monoclinic HfZrO$_{4}$ (001) [ferroelectric hafnia (100)] contacted by cubic Ca (111) / ML-r²SCAN+rVV10 with HSE06 band edges (remark: this method failed a lab check) / p-type Schottky barrier height: 4.77 eV
monoclinic NdSe$_{2}$ (100) contacted by trigonal Sb$_{2}$Te (0001) / ML-r²SCAN+rVV10 with HSE06 band edges (remark: this method failed a lab check; 4f levels left out) / p-type Schottky barrier height: 0.58 eV